Calculated results with some random noise added

At the approximate DFT-HSE06 level, the complex formed by gallium on the aluminum site and nitrogen on the oxygen site (Ga_Al–N_O) in theta-Al2O3 shows a binding energy (positive if they attract) (Ga_Al(0) + N_O(-1) → Ga_Al–N_O(-1)) of 0.29 eV.

At the approximate DFT-HSE06 level, the complex formed by tungsten on the hafnium site and a missing hafnium atom (W_Hf–v_Hf) in ordered Hf0.5Zr0.5O2 in Pc, #7 (ordered mixed crystal) (remark: W_Hf–v_Hf(-4) may not be converged; W_Hf–v_Hf can rearrange into a lower defect; v_Hf can rearrange into a lower defect; a level of W_Hf–v_Hf may be missing) shows a binding energy (positive if they attract) (W_Hf(0) + v_Hf(-4) → W_Hf–v_Hf(-4)) of 0.21 eV.

At the approximate DFT-HSE06 level, the complex formed by sulfur on the oxygen site and tungsten on the hafnium site (S_O–W_Hf) in monoclinic HfO2 in P21/c, #14 (remark: a level of S_O–W_Hf may be missing) shows a binding energy (positive if they attract) (Fermi level at mid-gap) of 0.67 eV.

At the approximate DFT-HSE06 level, Al on Zr's site next to interstitial F in monoclinic ZrO2 in P21/c (remark: Al_Zr–F_i(0) can rearrange into a lower defect; Al_Zr–F_i can rearrange into a lower defect; the host may rearrange around F_i(0); F_i can rearrange into a lower defect) shows a binding energy (positive if they attract) (Al_Zr(0) + F_i(0) → Al_Zr–F_i(0)) of 1.38 eV.

At the approximate DFT-HSE06 level, the complex formed by boron on the carbon site and gallium on the silicon site (B_C–Ga_Si) in 4H-SiC in P63mc, #186 shows a binding energy (positive if they attract) (B_C(0) + Ga_Si(-1) → B_C–Ga_Si(-1)) of 0.91 eV.